Estimates, from a fitted model

For each compound: ML-estimated atomic volume Ω [Å³/atom]; ML-estimated Young's modulus [GPa]
NiCa3O4 is 12.53 190
K$_3$GeHF$_8$ is 14.70 32
BaTl4Te3 is 34.2 37
Si3Ni4Sb4 is 17.63 130
NiNbGe is 14.18 220
trigonal Al$_{12}$EuH$_{12}$ (P31c) is 13.02 66
GaNaS$_2$ is 22.3 39
V$_2$Cu$_{2.95}$Ba$_{0.05}$PbCl$_2$O$_8$ is 14.72 70
Co$_2$Cl$_6$F$_7$ is 18.62 23
Fe$_2$ZnV$_3$NaO$_{12}$ is 12.71 110
Cu$_3$Ta$_2$GeH$_6$S$_4$N is 12.90 80
tetragonal HgAg$_2$GeO$_4$ (I-42m) is 14.92 37
SrNaP$_3$HO$_{10}$ is 12.47 69
RuIn$_2$Yb is 20.9 100
WH$_5$C$_6$O$_3$F$_3$ is 11.26 20
CoSeH8O8 is 9.29 39